Surrogate-model predictions

- wurtzite AlN, Fe_Al-Li_Al pair: estimated HSE06 complex binding energy for total charge -3 -1.01 eV
- cuprite Cu2O, diffusing Zr interstitials in charge state +2: ML-predicted r2SCAN rate-limiting migration barrier 0.98 eV